# Properties predicted by machine learning for known or invented materials

We ran ML-DFT (r2SCAN) on the RhSi/6H-SiC(000-1) interface and found that its specific interface energy γ_i is 1.75 J m-2.
When NiSb2 on ZnTe(110) is calculated with ML-DFT (r2SCAN), the specific interface energy γ_i is 0.85 J m-2.
We ran ML-r2SCAN+rVV10 on Tl5PaSe5 in C2/m and found that its conduction-band effective mass is 2.59 m_0.
We ran an ML model of the study of adsorption in HSE06 (starting from r2SCAN's structures) on the (102) surface of Ag10TeSeS12 in P4/mmm and found that its S adsorption energy (HSE06) is 0.38 eV.
When Er6C3Te2 in P-3m1 is calculated with ML-DFT (r2SCAN), the ρ(300 K) is 95 μΩ cm.
When cubic ThNiSn(110) on top of tetragonal Sr3SiO5(101) is calculated with ML-r2SCAN+rVV10 with HSE06 band edges, the valence band lineup (ThNiSn measured from Sr3SiO5) is 3.44 eV.
When the (010) surface of SiZrO4 in Cmmm is calculated with an ML model of the study of adsorption in HSE06+D4 (starting from r2SCAN's structures), the hydrogen adsorption energy E_ads at the HSE06-D4 level is 0.71 eV.
When hexagonal AlN(0001)A with a tetragonal TiSb2(101) overlayer is calculated with ML-r2SCAN+rVV10 with HSE06 band edges (remark: this method failed a lab check), the φ_Bn is 2.38 eV.